Estimates from a network trained on simulations for materials that may not exist (not first-principles results):

With ML-r2SCAN meta-GGA, we obtain for the HfTi2V4Mo (001) surface [C2/m, No. 12] a surface formation energy of 2.19 J/m².
With ML-r2SCAN meta-GGA, we obtain for CaZrBi6 [Fm-3m, No. 225] a G of 13.0 GPa.
Calculations on Co_Sb in Zn2Si2SbAs3 [C2, No. 5] with ML-HSE06 hybrid DFT (remark: further charges may be stable) yield a (0/−) level relative to the valence band maximum of 0.21 eV.
With ML-HSE06 hybrid DFT, we obtain for MnCr(AsS4)2 [Pmn21] a high-frequency dielectric constant of 8.3.
With an ML model of the study of adsorption in HSE06+D4 (starting from r²SCAN's structures), we obtain for the Y2GaN (010) surface [Cmcm, No. 63] a HSE06-D4 E_ad of H of -0.86 eV.
With ML-r2SCAN meta-GGA, we obtain for YMn2GeSi [I4mm, No. 107] an incompressibility of 91 GPa.
With ML-r²SCAN+rVV10, we obtain for F/O site exchange in niobium oxytrifluoride (NbOF3) [P2_1/c, No. 14] (charge: 0) an antisite pair formation energy (nearby sites) of 0.38 eV.
With ML-r²SCAN with HSE06's shift, we obtain for a-B2O3–Y2O3 (56 mol% B2O3, 44 mol% Y2O3) (remark: a learned potential made the glass; this method failed a lab check) an estimated Tauc gap energy E_T of 6.43 eV.
With ML-r2SCAN meta-GGA, we obtain for the interface between InP3 and GaP (001) a γ_int of 0.85 J/m².
Calculations on InxAl1−xP (x = 0.125)/Zn0.6875Mg0.3125S0.5625Se0.4375, strained to GaAs (001) with ML-HSE06+SOC (remark: this method failed a lab check) yield a barrier height for electrons going from In0.125Al0.875P to Zn0.6875Mg0.3125S0.5625Se0.4375 of 0.29 eV.
Calculations on Ti2Zn3Ag4Te3O18 [C2/m, No. 12] with ML-r2SCAN meta-GGA yield a static dielectric constant of 17.2.
Calculations on Ca_Ga in Ca11Ga14O32 [C2, No. 5] (defect formation energy minimized over growth conditions) with ML-r²SCAN with HSE06 band edges (remark: further charges may be stable) yield a midgap formation energy of 2.16 eV.
Calculations on Pt3InSi [P-6m2, No. 187] with ML-r²SCAN+rVV10 yield an estimated band gap of 0.00 eV.
Calculations on a-HfO2–SiO2–La2O3 (70.9 mol% HfO2, 23.3 mol% SiO2, 5.8 mol% La2O3) with ML-r²SCAN+rVV10 (remark: a learned potential made the glass) yield a formation energy per atom of -3.57 eV atom⁻¹.
With ML-r²SCAN+U, we obtain for V_O (q = 0) in WTi3O6 [P1, No. 1] (O-rich conditions) an E_form of 5.78 eV.
Calculations on amorphous Ba48Hf32Zr20 oxide with ML-r²SCAN+rVV10 (remark: a learned potential made the glass) yield a formation energy per atom of -3.47 eV atom⁻¹.
With an ML model of the study of a defect (r²SCAN, against HSE06's band edges), we obtain for Ca on F's site in MgF2 [Pa-3] (remark: further charges may be stable) a mid-gap defect formation energy in the most favourable chemical-potential limit of 0.91 eV.
Calculations on P-4m2 InGaSb2(001) [zincblende (100)] on I213 Hg3S2Cl2(100) with ML-r²SCAN+rVV10 with HSE06 band edges yield a barrier height for holes going from InGaSb2 to Hg3S2Cl2 of 2.50 eV.
With ML-r2SCAN meta-GGA, we obtain for Y5In2Bi [Pbam, No. 55] an unscreened plasma frequency of 1.75 eV.
With ML-r²SCAN+U and HSE06, we obtain for Ba3FeTa2O9 [C2/m, No. 12] a static dielectric constant of 33.3.
Calculations on the 1L GaTe/Nb (110) interface with ML-r²SCAN+rVV10 yield a rigid work of separation of 1.38 J/m².
Calculations on amorphous Tm0.8Ta0.2O1.7 on GaN with ML-r²SCAN with hybrid band edges (remark: a learned potential made the glass; this method failed a lab check; 4f levels left out) yield a barrier height for electrons going from GaN to Tm0.8Ta0.2O1.7 of 1.63 eV.
With ML-r2SCAN meta-GGA, we obtain for Ca2Sb [I4/mmm, No. 139] a resistivity ρ at 300 K of 83 micro-ohm cm.
Calculations on the La2CaCrO6 (010) surface [P-1, No. 2] with ML-r2SCAN meta-GGA yield a *CO adsorption energy ΔE from r2SCAN of -0.78 eV.